Within ML-r²SCAN+U, Ba4MnSn3O12 (barium manganese tin oxide) (Im-3m, no. 229) is found to have a gap slope with pressure of 53 meV/GPa.
Within ML-r²SCAN+rVV10, Ba2Hg2Sb3 (P21/c) is found to have a gap slope with pressure of 12 meV/GPa.